A fitted model's guesses for real and hypothetical materials (not first-principles results).

With ML-DD-RSH-CAM, we obtain for substitutional Sm on the Ca site in calcium-ferrite-type CaCo2O4 (remark: further charges may be stable; 4f levels left out) a (+1/0) donor level above the valence band of 2.7 eV.